A fitted model's guesses for possibly hypothetical materials (not simulated directly):

We ran ML-HSE06 with spin–orbit coupling on the AlAs/Al₀.₁₈₇₅Ga₀.₈₁₂₅P₀.₀₆₂₅Sb₀.₉₃₇₅ heterojunction on a (001) In₀.₇₅Al₀.₂₅As substrate (remark: this method failed a lab check) and found that its electron barrier from the first layer into the second is 0.4 eV.

When the In₀.₀₆₂₅Ga₀.₉₃₇₅As₀.₈₁₂₅P₀.₁₈₇₅/Ge heterojunction on a (001) Si₀.₂₅Ge₀.₇₅ substrate is calculated with ML-HSE06 with spin–orbit coupling (remark: this method failed a lab check), the electron barrier from the first layer into the second is 0.0 eV.

When the CdSe₁₋ₓTeₓ (x = 0.0625)/ZnSe₁₋ₓTeₓ (x = 0.5625) heterojunction on a (001) AlAs₀.₈₇₅Sb₀.₁₂₅ substrate is calculated with ML-HSE06 with spin–orbit coupling (remark: this method failed a lab check), the electron barrier from the first layer into the second is 1.1 eV.

We ran ML-HSE06 with spin–orbit coupling on the Al₀.₉₃₇₅Ga₀.₀₆₂₅As₀.₁₈₇₅Sb₀.₈₁₂₅/MgS₁₋ₓSeₓ (x = 0.1875) heterojunction on a (110) ZnSe₀.₇₅Te₀.₂₅ substrate (remark: this method failed a lab check) and found that its electron barrier from the first layer into the second is 0.2 eV.